None of the values below was calculated or measured; each is a machine-learned estimate of what the named method would yield. Some random noise has been added.

In estimated DFT-r2SCAN, the work of separation associated with an overlayer of Ag (001) on In2O3 (0001) (corundum type) with 3.2 chlorine atoms per square nanometre at the buried interface (remark: not checked against measurements) is about 0.4 J/m^2.
The estimated DFT-r2SCAN prediction for the relaxed film-substrate work of separation of an interface holding oxygen at a coverage of 1/3 ML between Ir (001) and ruthenium diboride-type RuB2 (110) (remark: not checked against measurements) is about 1.8 J/m^2.
For the Mo (110)/B-terminated aluminium diboride-type TiB2 (0001) junction incorporating 1.1e15 aluminum atoms per square centimetre (remark: not checked against measurements), the relaxed separation work expected from estimated DFT-r2SCAN is 3.6 J/m^2.
With estimated DFT-HSE06, the binding energy (positive if they attract) (between neutral defects) for H in an interstitial position neighboring substitutional B on the Ge site in zinc-blende Si0.5Ge0.5 (an ordered alloy) is 1.7 eV.
This section concerns the La_Si–Zr_Si complex in zinc-blende Si0.5Ge0.5 (F-43m, modeled as an ordered alloy), whose binding energy of the complex for neutral defects (positive if bound) in estimated DFT-HSE06 is 2.03 eV.
Based on estimated DFT-r2SCAN, the bulk-to-interface transfer energy (dopant energy at the best interface site minus that in the semiconductor) for TiN (rock salt) on Si (110) with phosphorus substituting for Si at the interface (remark: an idealized interface) is estimated at -1.1 eV.
We consider a ruthenium–lithium defect pair (Ru_Si–Li_i) in zinc-blende SiGe (F-43m, an ordered alloy), for which the estimated DFT-HSE06 association energy (positive = bound) for neutral pair from neutral constituents is 1.7 eV.
The estimated DFT-HSE06 data give the binding energy (positive if they attract) (between neutral defects) for Nb_i-Ag_Ge in zinc-blende SiGe (chemically ordered alloy) as 2.2 eV.
Modelling the chlorine-zinc pair (Cl(i)–Zn(i)) in cassiterite (tin(IV) oxide) with estimated DFT-HSE06, one finds that the binding energy (neutral pair from neutral constituents, positive means attraction) is about 1.6 eV.
Q: What is the estimated DFT-r2SCAN relaxed film-substrate work of separation for CoAl (110) on ZrO2 (-111) (baddeleyite type) with nitrogen at a coverage of 0.29 ML trapped beneath the film (remark: not checked against measurements)? A: 0.9 J/m^2.
Result for Pd (111) on S-terminated 211 MAX-type Ti2SC (0001) with fluorine at 8.1 atoms per nm² trapped beneath the film (remark: this method has passed no lab check, and failed one on pairs that react), estimated r2SCAN+rVV10 level, relaxed adhesion energy (work per area to split the interface, minimized over which surface keeps the impurity): 0.5 J/m^2.
Evaluating the relaxed separation work (lower of the values for leaving the impurity on the film or on the substrate) for the Ag (111)/C-terminated tungsten carbide-type WC (0001) junction incorporating chlorine at an areal density of 11.7 nm^-2 (remark: this method has passed no lab check, and failed one on pairs that react) with estimated r2SCAN+rVV10 gives 0.4 J/m^2.
For an interstitial scandium atom at the Zn/Ge (100) interface (remark: an idealized interface), estimated DFT-r2SCAN gives the segregation energy as about -2.5 eV.
